Estimates for ideal, clean interfaces

With ML-r²SCAN+rVV10, we obtain for a film of Te(10-10) on ferroelectric orthorhombic ZrO2(100) a work of separation of 0.34 J/m². Calculations on P213 PdGa(111) on P63/mmc AuSn(0001) with ML-r²SCAN+rVV10 yield a work of separation of 2.44 J/m². Calculations on a film of orthorhombic CsPbBr3(010) on Cu2CdGeSe4(001) with ML-r²SCAN+rVV10 yield a work of separation of 0.35 J/m². Calculations on a film of PdTe(10-10) on RuAl(111) with ML-r²SCAN+rVV10 yield a work of separation of 3.04 J/m². With ML-r²SCAN+rVV10, we obtain for a film of Sr2NI(10-11) on ZnSiN2(100) a work of separation of 0.94 J/m². Calculations on a film of Co2MnSi(110) on Ge(110) with ML-r²SCAN+rVV10 (remark: this method failed a lab check: work of separation) yield a work of separation of 3.02 J/m². With ML-r²SCAN+rVV10, we obtain for a film of Ba3SnO(100) on TiN(100) a work of separation of 1 J/m². Calculations on a film of YB6(110) on ZrS2(0001) with ML-r²SCAN+rVV10 (remark: this method failed a lab check: work of separation) yield a work of separation of 1.11 J/m². Calculations on a film of Nb2GaC(0001) on NdGa2(10-11) with ML-r²SCAN+rVV10 yield a work of separation of 3.38 J/m². Calculations on a film of Gd2BiO2(101) on ZrB2(10-11) with ML-r²SCAN+rVV10 yield a work of separation of 1.6 J/m². With ML-r²SCAN+rVV10, we obtain for Pmmn Cu3Al(100) on P6/mmm LaCu2(10-11) a work of separation of 2.47 J/m². Calculations on a film of ZnPdF6(01-12) on MgTi2O5(001) with ML-r²SCAN+rVV10 yield a work of separation of 1.09 J/m².